{"formula": "SrGeV2O8 (101)", "sg": "C2/m", "case": "from the bulk band edges", "xc": "ML-DFT-HSE06", "ionization energy [eV]": 8.78}
{"formula": "KLaS2 (10-14)", "sg": "R-3m", "case": "from the bulk band edges", "xc": "ML-DFT-HSE06", "ionization energy [eV]": 5.48}